Machine-learning estimates, not calculations

crystal	symmetry	system	method	remark	result
h-BN	P63/mmc	complex of a single Ga atom replacing B and one Ca atom in place of a host B atom at nearest-neighbour separation	surrogate HSE06	-	binding energy (positive if they attract) (between neutral defects) 0.57 eV
alpha-quartz SiO2	-	Be on Si's site next to Zn on Si's site	estimated HSE06	-	binding energy (positive if they attract) (Be_Si(-1) + Zn_Si(-2) → Be_Si–Zn_Si(-3)) -0.96 eV
In2O3	-	Ga(In) diffusing via V(In) [-3], bixbyite	estimated r2SCAN	-	hopping barrier for long-range diffusion 2.09 eV
monoclinic ZrO2	-	Li on Zr's site next to Sr on Zr's site	ML-predicted HSE06	shallow levels aren't counted	0/-1 thermodynamic level (from VBM) 1.01 eV
crystalline InGaZnO4, with Ga and Zn ordered in rows	-	complex of an As_In substitution and niobium replacing a gallium atom	ML-HSE06	shallow levels aren't counted	charge transition level (+4/+2) below the conduction band minimum 1.05 eV
rock-salt MgO	-	P_Mg-Be_i pair	ML-predicted HSE06	shallow levels aren't counted	ε(+1/0) − E_V 5.19 eV
HfZrO4	Pc	Al on Hf's site next to Mn on Hf's site, an ordered alloy	ML-estimated HSE06	-	neutral-state association energy 0.61 eV
zinc-blende ZnSe	-	Pd atom at an interstitial site in charge state 0	ML-estimated r2SCAN	-	diffusion barrier 0.46 eV
4H-SiC	-	first-neighbour pair formed by the Ti-on-Si substitution and one Pd atom in place of a host Si atom	estimated HSE06	-	binding energy, neutral complex from neutral partners 0.14 eV
monoclinic HfO2	-	nearest-neighbour configuration of Be occupying one Hf site and interstitial N	ML-HSE06	-	defect-pair binding energy for Be_Hf(-2) + N_i(+2) → Be_Hf–N_i(0) 3.09 eV
α-Al2O3	-	As on Al's site next to interstitial Na	ML-predicted HSE06	-	binding energy (positive if they attract) (As_Al(-2) + Na_i(0) → As_Al–Na_i(-2)) 2.02 eV
zinc-blende InP	F-43m	complex of substitutional Cl on the P site and one Hf atom in place of a host In atom at nearest-neighbour separation	ML-estimated HSE06	-	binding energy with pair and constituents neutral 0.27 eV
zinc-blende GaP	F-43m	nearest-neighbor pair of Cd substituting for Ga and C on the Ga site	ML-predicted HSE06	shallow levels aren't counted	E_C − ε(0/-1) 0.31 eV
zinc-blende GaSb	-	N replacing a Sb atom beside a C atom occupying a Ga site	ML-estimated HSE06	shallow levels aren't counted	0/-1 level relative to the VBM 0.4 eV
β-Si3N4	P63/m	complex of Br in place of one N atom and an O_i interstitial	ML-HSE06	-	association energy for Br_N(+2) + O_i(-2) → Br_N–O_i(0) 3.6 eV
C	Fd-3m	nitrogen replacing a carbon atom next to a nitrogen atom at an interstitial site	ML-HSE06	shallow levels aren't counted	distance of the +1/0 level below the conduction band 4.31 eV